Calculated results with some random noise added

When vacancy-mediated Si_Ti (V_Ti partner) in the -4 charge state in TiO2 (space group I41/amd) (anatase) is calculated with approximate r2SCAN, the activation energy for migration (along [1 0 0]) is 2.16 eV.
We ran approximate HSE06 on the +1 state of interstitial N in ZnO (wurtzite, unpaired electrons: 2) and found that its migration enthalpy (in all three dimensions) is 3.15 eV.
When As on the Si site paired with a Si vacancy carrying total charge -2 in SiC (space group P63mc) (4H, unpaired electrons: 1) is calculated with approximate HSE06, the kinetic barrier to long-range diffusion (within the (0 0 1) plane) is 3.37 eV.
When migration of interstitial Zn in BN (space group F-43m) (zinc-blende, charge 0) is calculated with approximate r2SCAN (remark: At the highest saddle the closed shell isn't the lowest electronic state), the migration barrier (in all three dimensions) is 4.03 eV.
We ran approximate r2SCAN on Ge in interstitial configuration carrying total charge +2 in bixbyite In2O3 and found that its migration barrier (in all three dimensions) is 1.05 eV.
We ran approximate r2SCAN on interstitially diffusing Ge in the 0 charge state in Si2N2O (orthorhombic) and found that its long-range migration barrier (along [0 0 1]) is 0.41 eV.
When potassium migration by the interstitial mechanism in CaF2 (space group Fm-3m) (fluorite-type, charge +1) is calculated with approximate HSE06, the migration barrier (in all three dimensions) is 2.15 eV.
When migration of interstitial Br in YOF (space group R-3m) (rhombohedral, charge -1) is calculated with approximate HSE06 (remark: In r2SCAN a form with the displaced host atom further from the guest, or the host further rearranged, lies up to 0.3 eV below the lowest compact form), the activation energy for migration (within the (0 0 1) plane) is 1 eV.
When Ru on interstitial sites with charge +1 in HfSiO4 (space group I41/amd) (zircon-type, unpaired electrons: 1) is calculated with approximate r2SCAN (remark: If the spin changes on the way, to 3 unpaired electrons, the barrier in r2SCAN could be as low as 1.05 eV; If the spin changes on the way, to 3 unpaired electrons, the barrier in HSE06 could be as low as 1.08 eV), the energy barrier for diffusion (excluding formation) (along [0 0 1]) is 1.29 eV.
We ran approximate r2SCAN on Be on Al moving with a neighbouring V_Al in the -4 charge state in Al2O3 (space group R-3c) (corundum) (remark: The guest and the vacancy have formal charges of one sign, so they may repel, and be kept together only by the definition) and found that its diffusion barrier (within the (0 0 1) plane) is 1.78 eV.
When O(i) in the 0 charge state in In0.5Ga0.5As, with In and Ga in alternate (001) planes (the real alloy is mostly random) is calculated with approximate HSE06, the migration enthalpy (within the (0 0 1) plane) is 1.59 eV.
When Sn on Ga moving with a neighbouring V_Ga carrying total charge -2 in β-Ga2O3 is calculated with approximate HSE06 (remark: r2SCAN's barrier changed by -0.33 eV from the smaller supercell to the larger, so it may not be converged in the cell's size), the migration energy (along [0 1 0]) is 3.12 eV.